tetragonal NbAs(001) on top of D019 Ti3Al(10-10) was studied in ML-r2SCAN+rVV10, where its contact potential equals 0.49 eV.
orthorhombic WTe2(001) on top of face-centered cubic Rh(111), lattice match 2 was studied in ML-r2SCAN+rVV10, where its contact potential equals -0.57 eV.
Within ML-r2SCAN+rVV10, C2/m Ni3Sn4(001) on Cmcm ZrGe2(010) is found to have a contact potential of 0.53 eV.
Within ML-r2SCAN+rVV10, tetragonal TaRu(101) on top of cubic Nb3Sn(110) is found to have a contact potential of 0.90 eV.
Fd-3m HfMo2(100) on I4/mmm TiH2(101) was studied in ML-r2SCAN+rVV10, where its contact potential equals -0.30 eV.
3C-Ag(100) on top of Co2Si-type Ni2Ge(101), lattice match 3 was studied in ML-r2SCAN+rVV10, where its contact potential equals -0.59 eV.
cubic ZrRu(100) on top of trigonal ZrTe2(0001) was studied in ML-r2SCAN+rVV10, where its contact potential equals -0.91 eV.
CuAl2-type FeSn2(100) on top of hexagonal WC(11-20) was studied in ML-r2SCAN+rVV10, where its contact potential equals -0.67 eV.